Q: What does ML-r2SCAN+rVV10 give for Ba7CaAu2S (Cmmm)?
A: The shear modulus G is 7 GPa.